Crystal; Symmetry; Functional; Result
ZrAgRbTe₃; P2₁/m; ML-r2SCAN+rVV10 shifted to the HSE06 gap; refractive index at 589 nm 3.6
NiCuZr₂Hf₃; Ima2; ML-r2SCAN meta-GGA; longitudinal sound speed 4.0 km/s